Neural-network predictions for possibly hypothetical materials.

[ML-hybrid DFT (HSE06)] a-SiO2–Ta2O5–TiO2–Al2O3 (70.5 mol% SiO2, 12.1 mol% Ta2O5, 13.9 mol% TiO2, 3.5 mol% Al2O3) (remark: a learned potential made the glass): predicted band gap (tail states included) = 4.76 eV
[ML-DFT (r2SCAN)] a-SiO2–Al2O3–Y2O3 (59.2 mol% SiO2, 22.5 mol% Al2O3, 18.3 mol% Y2O3) (remark: a learned potential made the glass): predicted band gap (tail states included) = 4.59 eV
[ML-DFT (r2SCAN)] a-SiO2–La2O3 (73.4 mol% SiO2, 26.6 mol% La2O3) (remark: a learned potential made the glass): predicted band gap (tail states included) = 4.57 eV
[ML-hybrid DFT (HSE06)] a-Al2O3–SiO2–TiO2 (35.1 mol% Al2O3, 50 mol% SiO2, 14.9 mol% TiO2) (remark: a learned potential made the glass): predicted band gap (tail states included) = 4.50 eV
[ML-DFT (r2SCAN)] a-Si0.55Al0.45O0.96N0.54 (remark: a learned potential made the glass): predicted band gap (tail states included) = 3.52 eV
[ML-DFT (r2SCAN)] amorphous Al40Y39Si21 oxide (remark: a learned potential made the glass): predicted band gap (tail states included) = 4.44 eV
[ML-DFT (r2SCAN)] amorphous As90Ti10 oxynitride with 23% N (remark: a learned potential made the glass): predicted band gap (tail states included) = 2.19 eV
[ML-hybrid DFT (HSE06)] amorphous Ge32Sb9Te59 (remark: a learned potential made the glass): predicted Eg (without band tails) = 1.19 eV
[ML-hybrid DFT (HSE06)] a-Ge0.77Sc0.23O1.62N0.18 (remark: a learned potential made the glass): predicted band gap (tail states included) = 4.12 eV
[ML-hybrid DFT (HSE06)] a-SrO–SiO2–Al2O3 (55.2 mol% SrO, 34.3 mol% SiO2, 10.5 mol% Al2O3) (remark: a learned potential made the glass): predicted band gap (tail states included) = 5.09 eV
[ML-hybrid DFT (HSE06)] a-Ge11As43Te46 (at.%) (remark: a learned potential made the glass): predicted Eg (without band tails) = 1.41 eV
[ML-DFT (r2SCAN)] a-Ge0.6Sc0.4O1.06N0.5 (remark: a learned potential made the glass): predicted band gap (tail states included) = 2.94 eV